Values estimated by a neural network.

Compound, Space group, Method, Intrinsic resistivity at 300 K [μΩ·cm]
Tb₅BiTe₅, "C2/m, #12", ML-DFT-r2SCAN, 35.1
Ti₃AlC₂, "P6₃/mmc, #194", ML-DFT-PBEsol, 15.2
Mn₂Zn₃Au₁₀, "P2/m, #10", ML-DFT-r2SCAN, 16.4
Ni2Cd11, I-43m, ML-DFT-r2SCAN, 11.0
CeRh, "I-43m, #217", ML-PBEsol+SOC, 68
Y₂Hg₃Si, "P3m1, #156", ML-DFT-r2SCAN, 84
Sc₈CuC₄, "I4/m, #87", ML-PBEsol+SOC, 92
Ca₄In₂C, "I4₁/amd, #141", ML-DFT-r2SCAN, 58